Machine-learning estimates, not calculations

crystal & theory & remark & result \\
\hline
C2/m NbAs2(20-1) on P43212 ZnP2(001) & ML-estimated r2SCAN+rVV10 & this method failed a lab check: work of separation & separation work 1 J/m² \\
orthorhombic ScGe$_2$(021)/hexagonal YB$_2$(11$\bar{2}$0) junction & ML-estimated r2SCAN+rVV10 & - & separation work 2.5 J/m² \\
tetragonal Ta$_3$B$_2$(110)/tetragonal PdHg(101) junction & ML-estimated r2SCAN+rVV10 & - & separation work 3.6 J/m² \\
orthorhombic Ir$_2$Si(010)/hexagonal YSi$_2$(10$\bar{1}$0) junction & ML-estimated r2SCAN+rVV10 & - & separation work 4.3 J/m² \\
rhombohedral KDyS$_2$(0001)/cubic Be$_2$C(111) junction & ML-estimated r2SCAN+rVV10 & - & separation work 0.2 J/m² \\
TaN(10$\bar{1}$1) [P$\bar{6}$m2]/cubic Rh(100) junction & ML-estimated r2SCAN+rVV10 & - & separation work 5.2 J/m² \\
La(111) on C-ended WC(0001) (tungsten carbide structure) & ML-estimated r2SCAN+rVV10 & this method has passed no lab check, and failed one on pairs that react & ideal work of separation (W$_{sep}$) 5.3 J/m² \\
orthorhombic Ni$_2$Si(001)/rhombohedral CdCl$_2$(0001) junction & ML-estimated r2SCAN+rVV10 & this method failed a lab check: work of separation & separation work 0.4 J/m² \\
orthorhombic SiSe$_2$(010)/hexagonal YCuO$_2$(11$\bar{2}$0) junction & ML-estimated r2SCAN+rVV10 & - & separation work 0.4 J/m² \\
Fm-3m InTe(111) on Fm-3m DyH2(111) & ML-estimated r2SCAN+rVV10 & - & separation work 1.4 J/m² \\
tetragonal Ta$_2$B(101)/orthorhombic Ir$_3$Si$_4$(100) junction & ML-estimated r2SCAN+rVV10 & - & separation work 5.1 J/m² \\
tetragonal CuMnAs(001)/hexagonal PtSn(10$\bar{1}$0) junction & ML-estimated r2SCAN+rVV10 & - & separation work 2.2 J/m² \\
tetragonal Mo$_5$Ge$_3$(110)/tetragonal Ti$_3$Ge(110) junction & ML-estimated r2SCAN+rVV10 & - & separation work 3.9 J/m² \\
hexagonal YGa$_2$(10$\bar{1}$1)/orthorhombic Co$_2$Si(101) junction & ML-estimated r2SCAN+rVV10 & - & separation work 3.4 J/m² \\
trigonal Ba$_5$Nb$_4$O$_{15}$(0001)/rhombohedral B$_6$P(0001) junction & ML-estimated r2SCAN+rVV10 & - & separation work 1.5 J/m² \\
orthorhombic ZrSi$_2$(010)/monoclinic V$_2$O$_5$(001) junction & ML-estimated r2SCAN+rVV10 & this method failed a lab check: work of separation & separation work 2.8 J/m² \\
orthorhombic Cu$_3$Sn(100)/cubic NdCd(111) junction & ML-estimated r2SCAN+rVV10 & - & separation work 2.1 J/m² \\
Pnma Cd2GeAs4(100) on R-3m KErTe2(0001) & ML-estimated r2SCAN+rVV10 & - & separation work 0.3 J/m² \\
orthorhombic LaRh(010)/orthorhombic RuAs$_2$(010) junction & ML-estimated r2SCAN+rVV10 & this method failed a lab check: work of separation & separation work 2.1 J/m² \\
Pm-3m ThRh3(110) on Pm-3m RbAu(110) & ML-estimated r2SCAN+rVV10 & this method failed a lab check: work of separation & separation work 1.7 J/m² \\
cubic HfC(100)/orthorhombic VB(111) junction & ML-estimated r2SCAN+rVV10 & - & separation work 3.7 J/m² \\
tetragonal FePt(001)/orthorhombic Pd$_3$Te$_2$(021) junction & ML-estimated r2SCAN+rVV10 & - & separation work 3.4 J/m² \\
cubic Ni$_3$Ge(111)/cubic ThGe(100) junction & ML-estimated r2SCAN+rVV10 & - & separation work 2.9 J/m² \\
tetragonal Sn(101)/tetragonal Pr$_2$O$_2$Te(101) junction & ML-estimated r2SCAN+rVV10 & this method failed a lab check: work of separation & separation work 0.7 J/m² \\